These calculated values have been blurred a little, so none is exact

approximate HSE06 gives the 1NN complex of the F_i defect with the Al-on-Zr substitution in m-ZrO2 (remark: Al_Zr–F_i(0) can rearrange into a lower defect; Al_Zr–F_i can rearrange into a lower defect) a location of ε(0/-2) above the valence band edge of 1.65 eV. approximate HSE06 predicts that the 1NN complex of the C_Al substitutional defect with an extra H atom between lattice sites in α-Al2O3 (space group R-3c) (remark: C_Al–H_i(+2) may not be converged) has a location of ε(+2/0) above the valence band edge of 2.95 eV. approximate HSE06 predicts that In on the Sn sublattice immediately neighbouring the O monovacancy in rutile SnO2 (remark: at or just beyond a band edge in HSE06) has a thermodynamic +1/-1 level above the valence band of 3.41 eV. approximate HSE06 gives F on O's site next to N on O's site in hexagonal La2O3 a thermodynamic 0/-2 level above the valence band of 4.46 eV.